{"compound": "GdTa3S9", "space_group": "No. 11", "method": "ML-DFT-r2SCAN", "distance to the next conduction band of its spin [eV]": 0.12}
{"compound": "K2NiRhWBr5F7", "space_group": "No. 148", "method": "ML-r²SCAN+U", "distance to the next conduction band of its spin [eV]": 0.11}
{"compound": "GdAgP4O12", "space_group": "No. 14", "method": "ML-DFT-r2SCAN", "distance to the next conduction band of its spin [eV]": 0.01}
{"compound": "ZnCo2F6", "space_group": "No. 131", "method": "ML-r²SCAN+U", "distance to the next conduction band of its spin [eV]": 0.22}
{"compound": "Cs2K4Fe3O9", "space_group": "P-1", "method": "ML-r²SCAN+rVV10", "distance to the next conduction band of its spin [eV]": 0.03}
{"compound": "CaNiMoO(PO4)2", "space_group": "No. 62", "method": "ML-r²SCAN+U", "distance to the next conduction band of its spin [eV]": 0.00}
{"compound": "NiInO(SbO4)", "space_group": "No. 62", "method": "ML-DFT-r2SCAN", "distance to the next conduction band of its spin [eV]": 1.36}
{"compound": "UH2Cl2", "space_group": "No. 166", "method": "ML-r²SCAN+rVV10", "distance to the next conduction band of its spin [eV]": 0.08}
{"compound": "SrAg2MgV2O8", "space_group": "P-3", "method": "ML-r²SCAN+U", "distance to the next conduction band of its spin [eV]": 0.01}
{"compound": "CrHfF6", "space_group": "No. 139", "method": "ML-r²SCAN+U", "distance to the next conduction band of its spin [eV]": 1.43}
{"compound": "Y6FeTa3O18", "space_group": "No. 1", "method": "ML-r²SCAN+U", "distance to the next conduction band of its spin [eV]": 0.03}
{"compound": "Mn9V2O21", "space_group": "No. 2", "method": "ML-r²SCAN+U", "distance to the next conduction band of its spin [eV]": 0.09}